# ML estimates for possibly hypothetical materials (not simulated directly)

According to ML-r2SCAN, As1 Mn1 N2 Sc4 (P-6m2) has an average interband ε₂ between 800 and 2500 nm of 21.9.
At the ML-r2SCAN level, TmZrRu2 (Fm-3m) shows a daylight transmittance of a 10 nm film of 27.5 %.
According to ML-r2SCAN, Ga2 Ni3 Sc1 (P6/mmm) has a B/G of 1.97.
According to ML-r²SCAN+U, La2Mo2Se7 (Pnnm) has an amorphous limit of the lattice thermal conductivity of 0.622 W m-1 K-1.
At the ML-HSE06+D3 level, Y18Mn4Cu2Si7Se2S44 (Pc) shows a net spin moment of 0.000 Bohr magnetons per atom.
At the ML-r²SCAN+U level, Ba3 Co8 Ni4 O24 (C2/m) shows an estimated electronic band gap E<sub>g</sub> with SOC included of 0.45 eV.
According to ML-r²SCAN+rVV10 shifted to the HSE06 gap, ordered NaSn<sub>0.5</sub>Ge<sub>0.5</sub>I<sub>1.5</sub>Br<sub>1.5</sub> (P2<sub>1</sub>/m) has a zero-frequency electronic refractive index of 2.26.
At the ML-r2SCAN level, B4 La1 Lu4 Y1 (P4/mmm) shows a reflectivity at the dip of 40.7 %.
At the ML-r2SCAN level, C2 Ca6 Co1 N7 (P2<sub>1</sub>2<sub>1</sub>2) shows a c-axis hole effective mass of 5.6 m_e.
According to ML-r²SCANh, SrMg8Hg3Zn4Te16 (I-4m2) has a net spin moment of 0.000 Bohr magnetons per atom.
At the ML-r²SCAN+rVV10 level, P4/mmm TiAlN2(110) [rock salt (100)] on P-62m Pt2Ge(10-10) shows a minimum atom–atom distance between film and substrate of 2.16 Å.
According to ML-r2SCAN, Ca1 Sn3 Sr1 (Cmcm) has an Im ε<sub>inter</sub> at ħω = 2 eV of 15.2.
According to ML-r²SCAN+U, Ca4FeIrO8 (Cmmm) has a volume dependence of the magnetic moment, ∂ln m/∂ln V of 0.14.
According to ML-r²SCAN+rVV10, Tl2SnBr4 (Cmmm) has an estimated lowest direct energy gap with spin–orbit effects of 2.13 eV.
At the ML-r²SCAN+rVV10 with HSE06 band edges level, Cmcm CaAg(111) on Pm-3m BaSnO3(110) (remark: this method failed a lab check) shows a hole injection barrier of 3.20 eV.
At the ML-r2SCAN level, Ir1 Mg2 V5 (Pbam) shows a ρ·λ of 25.7 ×10⁻¹⁶ Ω m².